# Values estimated by a neural network for materials that may not exist

At the ML-r2SCAN+rVV10 with HSE06 band edges level, Ca3GeO(001)/CaZrO3(010) shows a valence band offset E_v(Ca3GeO) − E_v(CaZrO3) of 5.11 eV. At the ML-r2SCAN+rVV10 with HSE06 band edges level, LiH(100)/CaHBr(001) shows a valence band offset E_v(LiH) − E_v(CaHBr) of 2.43 eV. At the ML-r2SCAN+rVV10 with HSE06 band edges level, Cmc21 BaZnF4(010) on Fm-3m MgS(100) shows a valence band offset E_v(BaZnF4) − E_v(MgS) of -4.31 eV. According to ML-r2SCAN+rVV10 with HSE06 band edges, AlP(110)/BaAu2P4(111), lattice match 2 has a valence band offset E_v(AlP) − E_v(BaAu2P4) of -1.06 eV. At the ML-r2SCAN+rVV10 with HSE06 band edges level, CaGeN2(110)/orthorhombic BaTiO3(010) shows a valence band offset E_v(CaGeN2) − E_v(BaTiO3) of 2.31 eV. At the ML-r2SCAN+rVV10 with HSE06 band edges level, PbF2(111)/TiS3(001) shows a valence band offset E_v(PbF2) − E_v(TiS3) of -1.51 eV. According to ML-r2SCAN+rVV10 with HSE06 band edges, NaF(100)/BaZnO2(10-10) has a valence band offset E_v(NaF) − E_v(BaZnO2) of -3.28 eV. According to ML-r2SCAN+rVV10 with HSE06 band edges, Fm-3m RbI(100) on P21/c Pb2O3(10-1), fit 2 has a valence band offset E_v(RbI) − E_v(Pb2O3) of -0.09 eV. According to ML-r2SCAN+rVV10 with HSE06 band edges, AgBr(100)/RbLuSe2(10-14) has a valence band offset E_v(AgBr) − E_v(RbLuSe2) of -0.40 eV. According to ML-r2SCAN+rVV10 with HSE06 band edges, Fm-3m K2SiF6(111) on P63mc GaN(10-10) has a valence band offset E_v(K2SiF6) − E_v(GaN) of -4.65 eV. According to ML-r2SCAN+rVV10 with HSE06 band edges, MgO(100)/K3P(10-11) has a valence band offset E_v(MgO) − E_v(K3P) of -3.37 eV. According to ML-r2SCAN+rVV10 with HSE06 band edges, Pbca PdSe2(001) on Fd-3m C(111), fit 3 has a valence band offset E_v(PdSe2) − E_v(C) of 1.40 eV. According to ML-r2SCAN+rVV10 with HSE06 band edges, Ge2Sb2Te5(0001)/Ba2ZnN2(001), lattice match 3 has a valence band offset E_v(Ge2Sb2Te5) − E_v(Ba2ZnN2) of -0.07 eV. At the ML-r2SCAN+rVV10 with HSE06 band edges level, P42/mnm TiO2(101) on R-3c Cr2O3(0001) shows a valence band offset E_v(TiO2) − E_v(Cr2O3) of -0.53 eV. At the ML-r2SCAN+rVV10 with HSE06 band edges level, YCrO3(100)/trigonal SiO2(10-10), lattice match 2 shows a valence band offset E_v(YCrO3) − E_v(SiO2) of 2.41 eV. At the ML-r2SCAN+rVV10 with HSE06 band edges level, I4122 CdAs2(110) on P63/mmc AgAlO2(11-20) shows a valence band offset E_v(CdAs2) − E_v(AgAlO2) of 1.57 eV.